At the ML-r2SCAN+rVV10 and HSE06 level, MnB10O2N8H8 in #2 shows a static permittivity of 4.46.

According to ML-r2SCAN+U, Mg3Mn4O7 in #71 has a static permittivity of 14.7.

According to ML-r2SCAN, Ba5La2Np2Al6O21 in #5 has a static permittivity of 19.3.

According to ML-r2SCANh, Ba3Bi2TeO9 in #165 has a static permittivity of 32.5.

According to ML-r2SCAN and HSE06, Li6CuSc4O10 in #2 has a static permittivity of 22.9.

According to ML-r2SCAN, TiGe11N16 in #6 has a static permittivity of 10.5.

At the ML-r2SCAN and r2SCAN+rVV10 level, MgHg2CdSe4 in I-42m shows a static permittivity of 14.6.

At the ML-r2SCAN level, SrMg2AlN3 in #61 shows a static permittivity of 16.6.